Estimates for ideal, clean interfaces

formula  method  remark  result
Ta(110) on MgTiO3(0001) (ilmenite structure)  surrogate r²SCAN+rVV10  this method failed a lab check: a work of adhesion's change between two substrates  work of interfacial separation per unit area 1.9 J/m²
LaB6(111) [Pm-3m] grown on LiGa(111) [Fd-3m]  surrogate r²SCAN+rVV10  -  interface separation energy 1.1 J/m²
ScPt3(100) [Pm-3m] grown on BaPd(010) [Cmcm]  surrogate r²SCAN+rVV10  -  interface separation energy 2.1 J/m²
SrTiO3(100) [Pm-3m] grown on CdCl2(0001) [R-3m]  surrogate r²SCAN+rVV10  -  interface separation energy 0.4 J/m²
Fm-3m Pd(111) on R-3 ZnTiO3(10-14)  surrogate r²SCAN+rVV10  this method failed a lab check: work of separation  interface separation energy 1.3 J/m²
Ibam Ti6Ge5(011) on P63/mmc La(0001)  surrogate r²SCAN+rVV10  -  interface separation energy 2.5 J/m²
Ba(110) on top of N-terminated Ta2N(11−21)  surrogate r²SCAN+rVV10  this method has passed no lab check, and failed one on pairs that react  work of interfacial separation per unit area 1.7 J/m²
R-3c GaF3(10-14) on Fm-3m Cs2PtCl6(100)  surrogate r²SCAN+rVV10  -  interface separation energy 0.3 J/m²
KHoS2(10-14) [R-3m] grown on CaMg2As2(10-11) [P-3m1]  surrogate r²SCAN+rVV10  -  interface separation energy 0.8 J/m²
Pt2Si3(0001) [P63/mmc] grown on Rb2P3(111) [Fmmm]  surrogate r²SCAN+rVV10  this method failed a lab check: work of separation  interface separation energy 1 J/m²
Pd2B(110) [Pnnm] grown on Ac2O3(0001) [P-3m1]  surrogate r²SCAN+rVV10  this method failed a lab check: work of separation  interface separation energy 1.5 J/m²
Fm-3m LaTe(100) on I41md NbAs(001)  surrogate r²SCAN+rVV10  -  interface separation energy 2.1 J/m²